Estimated by a model fitted to DFT

ML-estimated HSE06 predicts that a complex of interstitial Cr and a single Ta atom replacing Al at nearest-neighbour separation in wurtzite AlN has a charge-conserving binding energy for Ta_Al(+1) + Cr_i(+1) → Ta_Al–Cr_i(+2) of 0.61 eV.
estimated HSE06 predicts that Ag on the Ga sublattice and C on the Ga sublattice on neighbouring sites in monoclinic Ga2O3 has a binding energy (positive if they attract) (Ag_Ga(-1) + C_Ga(+1) → Ag_Ga–C_Ga(0)) of 1.34 eV.
ML-predicted HSE06 predicts that the Sc_Zr substitutional defect next to a single In atom replacing Zr in monoclinic ZrO2 in P21/c has a charge-conserving binding energy for In_Zr(-1) + Sc_Zr(-1) → In_Zr–Sc_Zr(-2) of -0.14 eV.
surrogate HSE06 predicts that a Ga_Al substitution paired with lithium substituting for aluminum in α-Al2O3 has an energy released by the reaction Ga_Al(0) + Li_Al(+1) → Ga_Al–Li_Al(+1) of 0.05 eV.
ML-HSE06 gives Hf on Si's site next to Na on Si's site in α-quartz SiO2 in P3221 a reaction energy gain for Hf_Si(0) + Na_Si(+1) → Hf_Si–Na_Si(+1) of 1.25 eV.
ML-HSE06 gives the Mn_Hf-Sr_Hf complex in monoclinic HfO2 a pair binding energy for a Fermi level at mid-gap of 0 eV.
estimated HSE06 predicts that the V_Si defect and Y at a site normally held by Si side by side in beta-Si3N4 in P63/m has a binding energy of the -1 complex of 1.99 eV.
estimated HSE06 gives substitutional calcium on the boron sublattice paired with a Na_i interstitial in cubic BN a binding energy when E_F lies at the conduction band's bottom of 1.3 eV.